Re: ML-estimated band gap energy of lutetium ytterbium vanadium oxide (Lu$_{0.24}$Yb$_{0.76}$VO$_4$)
It's 3.74 electron volts.
ML-estimated band gap E_g [copper magnesium chloride (Cu$_{0.15}$Mg$_{0.85}$Cl$_2$)] = 2.92 electron volts
Yes — the room-temperature ML-estimated Young modulus of Re$_{0.73}$Ru$_{0.27}$ intermetallic is 490 gigapascals.
A: thallium silver selenide (Tl$_3$AgSe$_2$) (space group P2$_1$/c) has an ML-estimated thermal conductivity of 0.365 W/(m K).
ML-estimated energy of formation of Cu$_2$GeO$_3$ is -1.17 eV atom⁻¹ at RT.
Meanwhile, the ML-estimated highest zone-center phonon frequency of samarium nickel sulfide (SmNiS$_3$) is 423 cm⁻¹.
PPd$_2$ [P6/mmm] (RT): ML-estimated a-axis length = 7.10 ångströms
Ba$_2$ZnH$_6$O$_6$, ML-estimated volume per atom: 11.9 Å³ (RT)